Neural-network predictions (not first-principles results)

Si-Al-Y-O glass (cation ratio Si:Al:Y = 52:30:18) was studied in ML-DFT (r2SCAN) (remark: a learned potential made the glass), where its estimated band gap including tail states equals 4.6 eV.
antimony-phosphorus-selenium glass (8 at.% Sb, 11 at.% P and 81 at.% Se) was studied in ML-r²SCAN+D3 (remark: a learned potential made the glass), where its estimated E_g (without band tails) equals 1.3 eV.
Mg-Al-Ta-O glass (cation ratio Mg:Al:Ta = 69:24:7) was studied in ML-DFT (r2SCAN) (remark: a learned potential made the glass), where its estimated band gap including tail states equals 3.7 eV.
amorphous Al90Sc10 oxynitride with 22% N was studied in ML-DFT (r2SCAN) (remark: a learned potential made the glass), where its estimated band gap including tail states equals 3.2 eV.
germanium-silicon-antimony-tellurium-sulfur glass (27 at.% Ge, 19 at.% Si, 8 at.% Sb, 22 at.% Te and 24 at.% S) was studied in ML-hybrid DFT (HSE06) (remark: a learned potential made the glass), where its estimated E_g (without band tails) equals 1.7 eV.
germanium-antimony-sulfur glass (30 at.% Ge, 11 at.% Sb and 59 at.% S) was studied in ML-hybrid DFT (HSE06) (remark: a learned potential made the glass), where its estimated E_g (without band tails) equals 2.5 eV.
amorphous Al66Sb29La5 oxide was studied in ML-DFT (r2SCAN) (remark: a learned potential made the glass), where its estimated band gap including tail states equals 3.2 eV.
arsenic-selenium-sulfur glass (39 at.% As, 8 at.% Se and 53 at.% S) was studied in ML-hybrid DFT (HSE06) (remark: a learned potential made the glass), where its estimated E_g (without band tails) equals 2.6 eV.
amorphous As64Sc36 oxide was studied in ML-hybrid DFT (HSE06) (remark: a learned potential made the glass), where its estimated band gap including tail states equals 4.8 eV.
Within ML-r²SCAN+D3, silicon-arsenic-antimony-sulfur glass (52 at.% Si, 4 at.% As, 22 at.% Sb and 22 at.% S) (remark: a learned potential made the glass) is found to have an estimated E_g (without band tails) of 1.4 eV.
Within ML-DFT (r2SCAN), amorphous Si76Al20Sc4 oxynitride with 40% N (remark: a learned potential made the glass) is found to have an estimated band gap including tail states of 3.2 eV.
Within ML-hybrid DFT (HSE06), Al-Si-Ta-La-O glass (cation ratio Al:Si:Ta:La = 43:21:21:15) (remark: a learned potential made the glass) is found to have an estimated band gap including tail states of 5.3 eV.
Al-La-Ta-Si-O glass (cation ratio Al:La:Ta:Si = 50:26:14:10) was studied in ML-DFT (r2SCAN) (remark: a learned potential made the glass), where its estimated band gap including tail states equals 4.2 eV.
amorphous Y40Al32Si28 oxide was studied in ML-hybrid DFT (HSE06) (remark: a learned potential made the glass), where its estimated band gap including tail states equals 5.5 eV.
Within ML-hybrid DFT (HSE06), Al-Si-Sc-O glass (cation ratio Al:Si:Sc = 55:31:14) (remark: a learned potential made the glass) is found to have an estimated band gap including tail states of 5.6 eV.
Within ML-r²SCAN+D3, tantalum-germanium-selenium-sulfur glass (10 at.% Ta, 24 at.% Ge, 47 at.% Se and 19 at.% S) (remark: a learned potential made the glass) is found to have an estimated E_g (without band tails) of 1.7 eV.
Y-Si-Sc-O glass (cation ratio Y:Si:Sc = 46:28:26) was studied in ML-DFT (r2SCAN) (remark: a learned potential made the glass), where its estimated band gap including tail states equals 4.4 eV.
Within ML-r²SCAN+D3, silicon-arsenic-antimony glass (24 at.% Si, 33 at.% As and 43 at.% Sb) (remark: a learned potential made the glass) is found to have an estimated E_g (without band tails) of 1.2 eV.
Within ML-hybrid DFT (HSE06), amorphous Si67Sc33 oxynitride with 39% N (remark: a learned potential made the glass) is found to have an estimated band gap including tail states of 4.2 eV.
germanium-arsenic-tellurium glass (31 at.% Ge, 10 at.% As and 59 at.% Te) was studied in ML-r²SCAN+D3 (remark: a learned potential made the glass), where its estimated E_g (without band tails) equals 0.9 eV.
amorphous Si50Sc50 oxide was studied in ML-DFT (r2SCAN) (remark: a learned potential made the glass), where its estimated band gap including tail states equals 4.3 eV.
silicon-arsenic-antimony-tellurium glass (10 at.% Si, 36 at.% As, 8 at.% Sb and 46 at.% Te) was studied in ML-hybrid DFT (HSE06) (remark: a learned potential made the glass), where its estimated E_g (without band tails) equals 1.5 eV.
Within ML-hybrid DFT (HSE06), germanium-arsenic-sulfur glass (23 at.% Ge, 25 at.% As and 52 at.% S) (remark: a learned potential made the glass) is found to have an estimated E_g (without band tails) of 2.5 eV.
Within ML-hybrid DFT (HSE06), amorphous As28Ge7Se65 (remark: a learned potential made the glass) is found to have an estimated E_g (without band tails) of 2.3 eV.